At the ML-DFT (r2SCAN) level, PuZr₂O₆ (space group No. 12) shows a density of states effective mass of holes of 5 m_e.
According to ML-DFT (r2SCAN), YRhO₃ (space group No. 62) has a density of states effective mass of holes of 3.2 m_e.
According to ML-r2SCAN+rVV10, CsSnGeSiP3 (space group C2/m) has a density of states effective mass of holes of 2.2 m_e.
According to ML-r2SCAN+U, Sc₃Al₃Te₂SeO₁₈ (space group No. 7) has a density of states effective mass of holes of 5 m_e.